Estimated by a model fitted to DFT

At the estimated HSE level, Cr migration by the interstitial mechanism in AlN [P63mc] (wurtzite, charge +2) shows a migration barrier of 2.33 eV.
At the estimated r²SCAN level, Co migration by the interstitial mechanism in MgO [Fm-3m] (rock-salt, charge -1) shows a migration barrier of 0.57 eV.
According to ML-estimated HSE, Ca on Cu's site next to a vacancy of Cu in Cu2O [Pn-3m] has a binding energy (positive if they attract) (Ca_Cu(+1) + v_Cu(-1) → Ca_Cu–v_Cu(0)) of 1.33 eV.
At the ML-HSE level, Sn on Ge's site next to Zn on Ge's site in diamond-cubic Ge [Fd-3m] shows a binding energy (positive if they attract) (Sn_Ge(0) + Zn_Ge(-2) + h⁺ → Sn_Ge–Zn_Ge(-1)) of 0.1 eV.
According to surrogate HSE, the complex formed by a Zr self-interstitial and interstitial Li in hafnium zirconate [Pc] (ordered alloy phase) has a binding energy (positive if they attract) (between neutral defects) of 0.73 eV.
At the ML-estimated r²SCAN level, diffusion of Nb-site Cd via Nb vacancies in bcc columbium shows a migration barrier of 1.05 eV.
At the ML-HSE level, the complex formed by Ga incorporated on the Zr sublattice and Be incorporated on the Zr sublattice in baddeleyite (zirconium oxide) (remark: shallow levels aren't counted) shows a transition level above valence band (+1/0) of 0.82 eV.
According to ML-predicted HSE, Ca on Zn's site next to Zn on Ga's site in InGaZnO4 [P2/m] (an ordered alloy) (remark: shallow levels aren't counted) has a transition level below conduction band (+1/0) of 2.83 eV.